Surrogate-model predictions for materials that may not exist (not calculations).

- orthorhombic MnNb<sub>2</sub>V<sub>2</sub>Co<sub>3</sub>B (space group Cmmm): ML-DFT (r2SCAN) (remark: without LO-TO splitting) highest Γ-point phonon frequency 676 cm⁻¹
- monoclinic K<sub>2</sub>NaSi<sub>2</sub>Sn<sub>4</sub>P<sub>9</sub> (space group P2<sub>1</sub>): ML-DFT (r2SCAN) (remark: without LO-TO splitting) highest Γ-point phonon frequency 477 cm⁻¹
- orthorhombic lead hafnium sulfide PbHfS<sub>3</sub> (space group Pnma): ML-DFT (r2SCAN) (remark: without LO-TO splitting) highest Γ-point phonon frequency 346 cm⁻¹
- monoclinic Li<sub>5</sub>NdBe<sub>2</sub>Ge<sub>2</sub>F<sub>20</sub> (space group P2<sub>1</sub>/c): ML-r²SCAN+rVV10 (remark: without LO-TO splitting) highest Γ-point phonon frequency 909 cm⁻¹
- hexagonal Sm<sub>3</sub>MoO<sub>6</sub>(BO<sub>3</sub>) (space group P6<sub>3</sub>): ML-DFT (r2SCAN) (remark: without LO-TO splitting) highest Γ-point phonon frequency 1329 cm⁻¹
- triclinic BaCu<sub>14</sub>Sn<sub>2</sub>As<sub>7</sub>Br<sub>7</sub>O<sub>33</sub> (space group P-1): ML-DFT (r2SCAN) (remark: without LO-TO splitting) highest Γ-point phonon frequency 860 cm⁻¹
- monoclinic Mg<sub>3</sub>Se<sub>2</sub>S (space group Cc): ML-r²SCAN+rVV10 (remark: without LO-TO splitting) highest Γ-point phonon frequency 343 cm⁻¹
- ZnHgSi2P4 (space group I-4): ML-DFT (r2SCAN) (remark: without LO-TO splitting) highest Γ-point phonon frequency 485 cm⁻¹
- monoclinic Mg<sub>2</sub>Si<sub>5</sub>O<sub>12</sub> (space group P2/c): ML-DFT (r2SCAN) (remark: without LO-TO splitting) highest Γ-point phonon frequency 1234 cm⁻¹
- triclinic BaV<sub>2</sub>(As<sub>2</sub>O<sub>7</sub>)<sub>2</sub> (space group P-1): ML-r²SCAN+U (remark: without LO-TO splitting) highest Γ-point phonon frequency 956 cm⁻¹
- BaPb7Zr4Ti4O24 (space group Fmm2): ML-DFT (r2SCAN) (remark: without LO-TO splitting) highest Γ-point phonon frequency 806 cm⁻¹
- rhombohedral InSbO<sub>3</sub> (space group R-3): ML-r²SCANh (remark: without LO-TO splitting) highest Γ-point phonon frequency 705 cm⁻¹
- infinite-layer CaFeO<sub>2</sub> (space group P4/mmm): ML-r²SCAN+U (remark: without LO-TO splitting) highest Γ-point phonon frequency 519 cm⁻¹
- rhombohedral Hf<sub>5</sub>Ti<sub>3</sub>TeW (space group R3): ML-DFT (r2SCAN) (remark: without LO-TO splitting) highest Γ-point phonon frequency 240 cm⁻¹
- tetragonal Sc<sub>2</sub>FeAgAs<sub>6</sub>Se<sub>14</sub> (space group P4<sub>2</sub>/mnm): ML-r²SCAN+rVV10 (remark: without LO-TO splitting) highest Γ-point phonon frequency 276 cm⁻¹
- monoclinic RbCdB<sub>3</sub>O<sub>6</sub> (space group C2/c): ML-DFT (r2SCAN) (remark: without LO-TO splitting) highest Γ-point phonon frequency 1523 cm⁻¹